# Values estimated by a neural network (not first-principles results)

[ML-r2SCAN] zirconium nitride/gallium phosphide (110) contact: γ_int = 1.56 J/m2
[ML-r2SCAN] BeCu on 6H-SiC(0001): γ_int = 2.00 J/m2